Machine-learning estimates, not calculations

Task: estimate the ML-predicted HSE06 result for the C_Ge-Cr_Ge pair in diamond-cubic Ge.
Answer: binding energy with pair and constituents neutral 0.29 eV

Q: What does ML-HSE06 give for substitutional Ga on the S site directly beside a single Ta atom replacing Mo in bulk 2H-MoS2?
A: The binding energy (positive if they attract) (Ga_S(0) + Ta_Mo(-1) → Ga_S–Ta_Mo(-1)) is -0.04 eV.

Task: estimate the ML-estimated HSE06 result for a complex of one S atom in place of a host O atom and substitutional Ti on the Mg site at nearest-neighbour separation in MgO (Fm-3m) (remark: shallow levels aren't counted).
Answer: position of the +2/+1 level above the VBM 3.13 eV

Q: What does ML-estimated HSE06 give for the Al_Si-Pd_Si pair in silicon (remark: shallow levels aren't counted)?
A: The ε(0/-1) − E_V is 0.69 eV.

Task: estimate the ML-HSE06 result for a nearest-neighbor pair of an O atom at an interstitial site and substitutional Zn on the Al sublattice in alpha-Al2O3 (R-3c).
Answer: energy released by the reaction Zn_Al(-1) + O_i(-2) → Zn_Al–O_i(-3) -0.52 eV

Task: estimate the ML-estimated HSE06 result for the 1NN complex of an interstitial Ni atom with a vacancy on the C sublattice in 4H-SiC.
Answer: Fermi-level-dependent binding energy at mid-gap 1.91 eV

Q: What does ML-predicted HSE06 give for the nearest-neighbour pair of one N atom in an interstitial position and Al occupying one Zr site in monoclinic ZrO2 (P21/c)?
A: The binding energy of the -3 complex is -0.02 eV.

Task: estimate the surrogate HSE06 result for the nearest-neighbour pair of Cd substituting for Si and the Be-on-Si substitution in zinc-blende SiGe (F-43m) (an ordered alloy).
Answer: binding energy of the complex formed via Be_Si(-2) + Cd_Si(-1) → Be_Si–Cd_Si(-3) -0.36 eV

Task: estimate the estimated HSE06 result for Cu on Ga's site next to interstitial Ni in zinc-blende GaAs (remark: shallow levels aren't counted).
Answer: location of ε(0/-1) above the valence band edge 0.7 eV

Task: estimate the surrogate HSE06 result for a Mo_Hf substitution beside beryllium substituting for hafnium in o-HfO2 (Pca21).
Answer: fixed-charge binding energy (q = -2) 0.21 eV

Q: What does estimated HSE06 give for N on the O site paired with Ti substituting for Y in cubic Y2O3 (Ia-3) (remark: shallow levels aren't counted)?
A: The transition level below conduction band (+1/0) is 3.67 eV.

Task: estimate the ML-estimated HSE06 result for substitutional Ti on the In site adjacent to Be on the In sublattice in bixbyite In2O3 (Ia-3).
Answer: binding energy (positive if they attract) (between neutral defects) 1.94 eV

Task: estimate the ML-HSE06 result for S on N's site next to interstitial Ni in h-BN (P63/mmc) (remark: shallow levels aren't counted).
Answer: ε(+2/+1) − E_V 0.92 eV

Task: estimate the ML-estimated HSE06 result for a single Zr atom replacing La and Br substituting for O on neighbouring sites in hexagonal La2O3 (remark: shallow levels aren't counted).
Answer: +2/0 charge-state transition energy above the VBM 4.48 eV

Task: estimate the surrogate HSE06 result for interstitial Ge, q = 0 in zinc-blende CdTe.
Answer: migration energy 0.63 eV

Task: estimate the ML-predicted HSE06 result for the F_N-P_Ga pair in wurtzite GaN (remark: shallow levels aren't counted).
Answer: (+4/+2) level measured from the valence band maximum 1.15 eV